Values estimated by a neural network:

We ran ML-DFT (r2SCAN) on the (0001) surface plane of CdCs2Cu2 (R-3m) and found that its adsorption energy of CH3 by r2SCAN is 0.72 eV.